# Approximate values from a learned model for materials that may not exist

At the ML-HSE06 level, LaCuMnS3 (#11) shows an optical dielectric constant of 7.00.
At the ML-HSE06 level, Sn2Pb4Br3O3F3 (Cmme) shows an optical dielectric constant of 4.77.
At the ML-r²SCAN and r²SCAN+rVV10 level, Pb4MgSeS4 (#87) shows an optical dielectric constant of 11.4.
According to ML-HSE06, on the structure from r²SCAN+U, CrTiTaO6 (P-421m) has an optical dielectric constant of 5.36.
According to ML-r2SCAN, BeSO4·4H2O (#120) has an optical dielectric constant of 2.22.
According to ML-r2SCAN, strontium squarate (#140) has an electronic contribution to the dielectric constant from r2SCAN of 3.12.
At the ML-r2SCAN level, HgIn4As4S (#160) shows an electronic contribution to the dielectric constant from r2SCAN of 13.1.
At the ML-r2SCAN level, PbSc2Te3Se (R3m) shows an optical dielectric constant of 12.2.
According to ML-HSE06, PtVO4 (#13) has an optical dielectric constant of 9.3.
At the ML-r2SCAN level, Ca3Al3N5 (#2) shows an electronic contribution to the dielectric constant from r2SCAN of 4.73.
According to ML-r2SCAN, Sr4Ga(CN2)N3 (P21/c) has an electronic contribution to the dielectric constant from r2SCAN of 4.77.
At the ML-HSE06 level, lead fluoride (#62) shows an optical dielectric constant of 3.40.